Machine-learning estimates, not calculations

{"formula": "wurtzite GaN", "case": "Mn–S complex (Mn_Ga–S_N)", "xc": "estimated HSE06", "binding energy (positive if they attract) (between neutral defects) [eV]": 2.45}
{"formula": "tetragonal O₃SrTi", "case": "Hf–vacancy complex (Hf_Sr–Va_Sr)", "xc": "estimated HSE06", "remark": "shallow levels aren't counted", "transition level above valence band (0/-1) [eV]": 3.34}